Approximate values from a learned model for known or invented materials

With an ML model of a learned potential, we obtain for glassy GaSiSbSe (atomic ratio Ga:Si:Sb:Se = 12:5:15:68) a volumetric mass density of 4.62 g/cm³. With an ML model of a learned potential, we obtain for glassy Al–Si–O–N (20.4 at.% Al, 17.4 at.% Si, 56 at.% O and 6.2 at.% N) a volumetric mass density of 2.64 g/cm³.